ML-HSEsol predicts that Tl3CeSe3 in P21/m has an εs of 21.9.
ML-r2SCAN and r2SCAN+rVV10 gives Ba₂Sc₆Mn₂S₁₃ in Cmcm an εs of 19.8.
ML-r2SCAN+U and HSE06 predicts that CdSnMo₂O₆ in I4̄2d has an εs of 14.4.
ML-r²SCAN predicts that KAuO in I4/mmm has an εs of 6.27.
ML-HSEsol predicts that As2ZnAlSi2 in C2 has an εs of 11.6.
ML-r2SCAN and r2SCAN+rVV10 predicts that ordered SbSe₀.₅S₁.₅ in Cm has an εs of 50.2.
ML-r²SCAN predicts that Ca₂SnPtSe₂N₄ in C2/c has an εs of 14.9.
ML-r2SCAN and r2SCAN+rVV10 predicts that YTeAs3Se2S6 in P21/m has an εs of 12.3.